Neural-network predictions for materials that may not exist (not calculations)

| formula | space group | method | transverse speed of sound [km s⁻¹] |
|---|---|---|---|
| TbFeH₆ | #166 | ML-DFT-r2SCAN | 3.23 |
| Rh3Sn | Pmmn | ML-DFT-r2SCAN | 2.50 |
| Ba₂Y₃Ti₅ | #115 | ML-DFT-r2SCAN | 2.05 |
| SrMg3ZnCd3O2 | P1 | ML-DFT-r2SCAN | 2.28 |